| Formula | Symmetry | Case | Theory | Remark | Result |
|---|---|---|---|---|---|
| Pr4Ni3C5 | R-3m | (11-20) surface | ML-r2SCAN meta-GGA | - | specific surface energy 1.32 J/m² |
| Au1 Ga3 O6(010) surface | P2/m | from the bulk band edges | ML-HSE06 hybrid DFT | - | ionization potential (IP) 7.84 eV |
| interface of Ge with InGaP (In content 31.25%) on GaAs(110) | - | - | ML-HSE06+SOC | this method failed a lab check | conduction-band offset (second layer minus the first layer) 0.26 eV |
| Al1 Li2 N1 | Cmmm | - | ML-r2SCAN meta-GGA | - | modulus of rigidity (G) 52 GPa |